Machine-learning estimates, not calculations

## o-HfO2 (Pca21), complex of Sn substituting for Hf and a single Cd atom replacing Hf at nearest-neighbour separation
ML-HSE06 results
remark: shallow levels aren't counted
location of ε(-1/-2) above the valence band edge: 1.2 eV

## SiC, +3 state of N_i, 4H
estimated r2SCAN results
migration enthalpy: 1.6 eV

## 2H-AlN, nearest-neighbor pair of an Ag_Al substitution and Ag on the Al site
ML-predicted HSE06 results
binding energy (positive if they attract) (Ag_Al(0) + Ag_Al(+1) → Ag_Al–Ag_Al(+1)): 0.41 eV